ML estimates for materials that may not exist (not calculations)

Task: estimate the ML-r²SCAN+rVV10 result for a bilayer of MoNI$_{3}$ (remark: this method failed a lab check).
Answer: work of separation 0.216 J/m^2